Within ML-r²SCAN with HSE06 band edges, a substitutional fluorine impurity at the oxygen site in MgCd₇O₈ (P3m1, #156) (remark: further charges may be stable) is found to have an E(+/0) - E_VBM of 1.4 eV. Within ML-DFT (LDA), HfSb (P6₃/mmc, #194) is found to have a shear modulus of 52 GPa. Within ML-DFT-r2SCAN, a-HfO₂–ZrO₂–Al₂O₃ (62.4 mol% HfO₂, 31.7 mol% ZrO₂, 5.8 mol% Al₂O₃) (remark: a learned potential made the glass) is found to have a static dielectric constant of 20. Sc6Rh5 (I4/mmm) was studied in ML-DFT-r2SCAN, where its shear modulus equals 53 GPa. Within ML-DFT-HSE06, a vacant sulfur site in Zn₇Be₇Se₁₀S₄ (Fdd2, #43) (remark: further charges may be stable) is found to have an E(0/−) - E_VBM of 2.8 eV. CaHfS (P4/nmm, #129) was studied in ML-DFT-r2SCAN, where its predicted band gap E_g equals 0.0 eV. Ac2ZnO4 (Pnma) was studied in an ML model of an optimally tuned hybrid with spin-orbit coupling, where its predicted band gap E_g equals 4.9 eV. Y₂(SiN₂)₃ (R3̄c, #167) was studied in ML-DFT-r2SCAN, where its predicted band gap E_g equals 3.4 eV. a-SiO₂–P₂O₅–Na₂O–BaO (76.2 mol% SiO₂, 12.5 mol% P₂O₅, 6.5 mol% Na₂O, 4.8 mol% BaO) was studied in ML-DFT-r2SCAN (remark: a learned potential made the glass), where its static dielectric constant equals 4.8. the Bi₄Se₃ (0001)/Pd₃Sn (111) interface was studied in ML-r²SCAN+rVV10 (remark: this method failed a lab check), where its ideal work of separation (W_sep) equals 1.2 J m-2. Zr₅Zn₆Ag₂Pt₇ (P4/m, #83) was studied in ML-r²SCAN+rVV10, where its bulk modulus B equals 168 GPa. NbHf₇Se₈ (C2/m, #12) was studied in ML-r²SCAN+rVV10, where its shear modulus equals 60 GPa.